Estimates, from a fitted model

Columns: ML-estimated enthalpy of formation [eV per atom]; ML-estimated highest Raman-active frequency [wavenumbers]; ML-estimated modulus of rigidity [gigapascals]; ML-estimated hardness [GPa]; ML-estimated Debye θ [K]
Ti10AgAu15, -0.39 255 54 2.99 259
Ca2Mg2As2S, -1.36 345 38.7 3.94 373
Mo1.3Ni0.7, -0.05 322 105 8.6 444
Y5Rh2, -0.59 174 16.4 2.53 195
AuSe2, -0.05 223 17.9 1.35 173
Pd31Ge12 (No. 150), -0.50 243 40.9 4.52 263
YSi3, -0.43 402 53 6.2 468
Sr2CrO5, -2.67 938 27.1 3.91 346
Ba5Bi3, -1.05 117 15.3 1.16 140
Si7Y, -0.16 480 53 8.6 503
B4.222N0.06C0.94, -0.15 1555 181 31.0 1406
AlAgH4, 0.04 2076 12.0 1.87 279
Sc5Os3, -0.48 298 48.2 6.1 287
BiSe0.68S0.32I, -0.37 257 11.9 0.76 130
TlNiN2, 0.37 831 36.7 4.18 260
ScO (scandium(II) oxide), -3.18 447 108 10.9 666